Surrogate-model predictions for materials that may not exist

Crystal & Space group & System & Functional & Remark & Result \\
\hline
KTlRuBr6 & P-31c & (10-10) surface & ML-r2SCAN+rVV10 & - & surface energy 0.20 J/m^2 \\
Al$_2$O$_5$Si & Pnma, No. 62 & substitutional arsenic impurity at the silicon site (As$_{\mathrm{Si}}$) & ML-r2SCAN with HSE06 band edges & further charges may be stable & (-/0) thermodynamic transition level above the valence band edge 4.18 eV \\
Mo$_3$Ge contact to Si(111) & - & - & ML-r²SCAN & - & γ$_{int}$ 0.93 J/m^2 \\
ML MoSe$_2$ contacted by ZrSiSe & - & - & ML-r2SCAN+rVV10 & - & W$_{ad}$ (unrelaxed) 0.29 J/m^2 \\
KMo$_2$O$_8$Sc & P-3m1, No. 164 & substitutional fluorine impurity at the oxygen site (F$_{\mathrm{O}}$) & ML-DD-RSH-CAM & further charges may be stable & (0/+) thermodynamic transition level above the valence band edge 5.27 eV \\
Co2B on O-terminated diamond(001) & - & - & ML-r2SCAN with HSE06 band edges & this method failed a lab check & Φ$_{Bn}$ 3.02 eV \\
In5AsP4 & R3m & - & ML-r²SCAN & - & isotropic average of the lattice thermal conductivity tensor at 300 K without isotopic disorder (phonon Boltzmann equation, r2SCAN meta-GGA) 38 W/m·K \\
SrW2CoAl & C2 & - & ML-r²SCAN & - & formation enthalpy 0.10 eV atom⁻¹ \\
Cu$_8$MoNa$_{22}$Se$_4$Ta$_8$Te$_{36}$Ti & P-4, No. 81 & - & ML-r2SCAN+rVV10 & - & formation enthalpy -0.68 eV atom⁻¹ \\
Ba2YMg2ScP2N8 & Pc & (010) surface & ML-r²SCAN & - & IP 3.07 eV \\
PdSr2Si2O7 & P-1 & - & ML-HSE & - & static k value 7.6 \\
IrLa$_4$Pd & Pmc2$_1$, No. 26 & - & ML-r2SCAN, quasi-harmonic to first order & - & average linear CTE at 300 K (r2SCAN) 9.5 ppm/°C \\
MgZrTiCuO2F8 & P42mc & - & ML-r²SCAN & - & effective mass of a hole (m*$_h$) 8.3 mₑ \\
Cu$_3$Au(111)/BaF$_2$(110) & - & - & ML-r2SCAN+rVV10 & this method failed a lab check & separation work 0.40 J/m^2 \\
B$_4$Se$_2$Te$_3$ & C2/m, No. 12 & (201) facet & ML-r²SCAN & - & surface energy 0.10 J/m^2 \\
ZrPt$_3$ contact to c-BN(001) & - & - & ML-r²SCAN & - & γ$_{int}$ 4.10 J/m^2 \\
KLiO$_{21}$Si$_{10}$ & P2/c, No. 13 & neutral oxygen-site vacancy (V$_{\mathrm{O}}$), μ_O at the O-rich limit & ML-r2SCAN+rVV10 & - & defect formation enthalpy ΔH$_f$ 5.49 eV \\
Fe$_3$GeTc$_2$ & Cm, No. 8 & - & ML-HSE & - & estimated bandgap energy 0.00 eV \\
Co$_{12}$Dy$_2$P$_7$ & P-6, No. 174 & - & ML-r²SCAN & - & intrinsic resistivity at 300 K 118 μΩ cm \\
GaN$_2$TiU & Pbca, No. 61 & - & ML-r²SCAN & - & orientation-averaged linear expansion coefficient α(300 K) 8.2 ppm/°C \\
Ag(111) on Mo2N(001) (anti-anatase structure) & - & - & ML-r2SCAN+rVV10 & this method failed a lab check & separation work 2.29 J/m^2 \\
BL NiSiTe$_3$ & - & - & ML-r2SCAN+rVV10 & this method failed a lab check & work of adhesion (W$_{ad}$) 0.319 J/m^2 \\
Ru(0001)/BeO(11−20) & - & - & ML-r2SCAN+rVV10 & this method failed a lab check & separation work 0.95 J/m^2 \\
CaGa$_2$Te$_4$ & I-4, No. 82 & - & ML-r2SCAN+rVV10 & - & isotropic average of the lattice thermal conductivity tensor at 300 K without isotopic disorder (phonon Boltzmann equation, r2SCAN meta-GGA) 0.68 W/m·K \\
Bi$_2$GeMgO$_6$ & R-3, No. 148 & - & ML-r²SCAN & - & estimated bandgap energy 3.41 eV \\
O$_{15}$Pb$_5$Ti$_3$Zr$_2$ & Pmm2, No. 25 & - & ML-r²SCAN & - & estimated bandgap energy 2.49 eV \\
Hf$_5$P$_2$Te$_4$ & R-3m, No. 166 & (10-14) facet & ML-r2SCAN+rVV10 & - & workfunction 4.18 eV \\
As$_3$In$_6$PSb$_2$ & P1, No. 1 & interstitial nitrogen (N$_{\mathrm{i}}$) & an ML model of the study of a defect (r2SCAN, against HSE06's band edges) & further charges may be stable & defect formation energy for a midgap Fermi level, minimized over the allowed atomic chemical potentials 3.27 eV \\
Mg8Ga21Ge3 & I-42d & - & ML-GGA-PBEsol & - & intrinsic resistivity at 300 K 39.8 μΩ cm \\
As$_5$La$_{14}$S$_4$Se$_4$Te & P4/mmm, No. 123 & (102) facet & ML-r2SCAN+rVV10 & - & surface energy 0.78 J/m^2 \\
GaNOZn & Pca2$_1$, No. 29 & substitutional aluminum impurity at the zinc site (Al$_{\mathrm{Zn}}$) & ML-r2SCAN with HSE06 band edges & further charges may be stable & (0/+) thermodynamic transition level above the valence band edge 2.67 eV \\
Fe$_2$MnOs & Fm-3m, No. 225 & (331) facet & ML-r²SCAN & - & workfunction 4.39 eV \\